Predictions of a model fitted to DFT for materials that may not exist (not calculations).

Ba1 C4 Sc4 (I41/acd, no. 142) / ML-r2SCAN / reflectance (650 nm): 39.3 %